According to ML-DFT (r2SCAN), Y₂Pt₅Si₃ in P3m1 has a total DOS at the Fermi energy calculated with SOC of 0.420 per eV per atom.